# Predictions of a model fitted to DFT for materials that may not exist (not simulated directly)

the In$_{0.8125}$Ga$_{0.1875}$As$_{0.5}$P$_{0.5}$/InAlAs (50% In) heterojunction (substrate: GaSb(110)) was studied in ML-HSE06 + SOC (remark: this method failed a lab check), where its band offset VBM(In$_{0.8125}$Ga$_{0.1875}$As$_{0.5}$P$_{0.5}$) − VBM(In$_{0.5}$Al$_{0.5}$As) equals 0.06 eV.

Within ML-HSE06 + SOC, Al0.5Ga0.5As0.5625P0.4375/Al0.6875Ga0.3125As0.6875P0.3125 on AlAs0.875Sb0.125(001) (remark: this method failed a lab check) is found to have a band offset CBM(Al$_{0.6875}$Ga$_{0.3125}$As$_{0.6875}$P$_{0.3125}$) − CBM(Al$_{0.5}$Ga$_{0.5}$As$_{0.5625}$P$_{0.4375}$) of -0.02 eV.

Within ML-r2SCAN+U, NaVGe2O6 in C2/c (at 300 K) is found to have an isotope-pure lattice thermal conductivity (LTC) of 5.1 W/(m·K).

Cd$_{2}$Mg$_{2}$OSe$_{3}$ in C2, #5 was studied in ML-HSEsol, where its ε$_{s}$ equals 8.5.

non-crystalline (B$_{2}$O$_{3}$)$_{0.345}$(SiO$_{2}$)$_{0.592}$(K$_{2}$O)$_{0.063}$ was studied in ML-r2SCAN+rVV10 (remark: a learned potential made the glass), where its ΔE$_{f}$ equals -2.73 eV atom⁻¹.

Zn2GaSn in I-42d was studied in ML-DFT-r2SCAN, where its shear elastic modulus equals 20.4 GPa.

a (010)-oriented LaTlSi$_{2}$As$_{2}$S$_{6}$ surface in Pmn2$_{1}$, #31 was studied in ML-DFT-r2SCAN, where its meta-GGA (r2SCAN) adsorption energy for *H equals 1.04 eV.

Within ML-DFT-r2SCAN, the (201) surface of MnNi4Si in C2/m is found to have a surface formation energy of 2.07 J/m2.